# Values estimated by a neural network (not simulated directly)

- bilayer LiPH₃As: ML-r2SCAN+rVV10 (remark: this method failed a lab check) work of separation W_sep 0.192 J/m²
- bilayer Sb2SSe2: ML-r2SCAN+rVV10 (remark: this method failed a lab check) work of separation W_sep 0.300 J/m²
- bilayer PbBi₂Se₄: ML-r2SCAN+rVV10 (remark: this method failed a lab check) work of separation W_sep 0.294 J/m²
- CdIn₂Te₄ homobilayer (parent space group 186): ML-r2SCAN+rVV10 (remark: this method failed a lab check) work of separation W_sep 0.267 J/m²